Surrogate-model predictions for known or invented materials

When Ge<sub>3</sub>SiTe<sub>5</sub>(3-2-11) surface [No. 147] is calculated with ML-DFT-r2SCAN, the surface energy is 0.13 J/m2.
We ran ML-DFT-r2SCAN on BaCaSb<sub>2</sub>O<sub>6</sub>(2-1-13) surface [No. 146] and found that its surface energy is 0.42 J/m2.
We ran ML-DFT-r2SCAN on YZn<sub>4</sub>Ge<sub>2</sub>(100) surface [No. 36] and found that its surface energy is 0.86 J/m2.
When Ac<sub>3</sub>U<sub>3</sub>Ge<sub>2</sub>S<sub>4</sub>(0001) surface [No. 164] is calculated with ML-DFT-r2SCAN, the surface energy is 1.04 J/m2.
When the (010) surface of Zn4TeS3 [Pmn21] is calculated with ML-r²SCAN+rVV10, the surface energy is 0.50 J/m2.
When Pd<sub>4</sub>Cu<sub>5</sub>(10-10) surface [No. 147] is calculated with ML-DFT-r2SCAN, the surface energy is 1.68 J/m2.
We ran ML-DFT-r2SCAN on ScHf<sub>8</sub>YN<sub>12</sub>(31-2) surface [No. 8] and found that its surface energy is 1.42 J/m2.
We ran ML-r²SCAN+rVV10 on PbIn<sub>2</sub>I<sub>6</sub>(11-26) surface [No. 146] and found that its surface energy is 0.21 J/m2.
We ran ML-DFT-r2SCAN on a (11-20) slab of CaYGe3 [R3m] and found that its surface energy is 0.75 J/m2.
When ZnBiGa(0001) surface [No. 156] is calculated with ML-r²SCAN+rVV10, the surface energy is 0.45 J/m2.
When Ti<sub>2</sub>Cd<sub>2</sub>B<sub>3</sub>(01-14) surface [No. 164] is calculated with ML-r²SCAN+rVV10, the surface energy is 1.98 J/m2.
When ZnSb<sub>2</sub>Te<sub>4</sub>(001) surface [No. 63] is calculated with ML-r²SCAN+rVV10, the surface energy is 0.23 J/m2.
When BaCa<sub>3</sub>Al<sub>4</sub>Si<sub>3</sub>O<sub>16</sub>(10-13) surface [No. 164] is calculated with ML-r²SCAN+rVV10, the surface energy is 1.55 J/m2.
We ran ML-DFT-r2SCAN on MnPtO<sub>4</sub>(100) surface [No. 43] and found that its surface energy is 1.42 J/m2.
We ran ML-r²SCAN+rVV10 on Cs<sub>2</sub>MgAs<sub>2</sub>O<sub>6</sub>(01-12) surface [No. 166] and found that its surface energy is 0.54 J/m2.
When Ba<sub>3</sub>Y<sub>3</sub>ScSe<sub>8</sub>(11-20) surface [No. 166] is calculated with ML-r²SCAN+rVV10, the surface energy is 0.67 J/m2.
We ran ML-r²SCAN+rVV10 on Li<sub>9</sub>TiIrPd<sub>7</sub>In<sub>6</sub>(101) surface [No. 3] and found that its surface energy is 1.18 J/m2.
We ran ML-DFT-r2SCAN on LaZrRh<sub>2</sub>(110) surface [No. 123] and found that its surface energy is 1.14 J/m2.
When La<sub>6</sub>Ag<sub>2</sub>Au(0001) surface [No. 164] is calculated with ML-DFT-r2SCAN, the surface energy is 0.74 J/m2.
We ran ML-DFT-r2SCAN on Co<sub>2</sub>Ag<sub>6</sub>Sn<sub>15</sub>Bi<sub>3</sub>As<sub>4</sub>(201) surface [No. 127] and found that its surface energy is 0.50 J/m2.
When Pd<sub>2</sub>In<sub>3</sub>(01-11) surface [No. 164] is calculated with ML-r²SCAN+rVV10, the surface energy is 1.14 J/m2.
We ran ML-DFT-r2SCAN on the (310) surface of ZrTiPd4 [F-43m] and found that its surface energy is 1.68 J/m2.
When BaSr<sub>2</sub>Au<sub>4</sub>(001) surface [No. 71] is calculated with ML-DFT-r2SCAN, the surface energy is 0.54 J/m2.
We ran ML-DFT-r2SCAN on Hf<sub>2</sub>AuC(10-12) surface [No. 194] and found that its surface energy is 1.91 J/m2.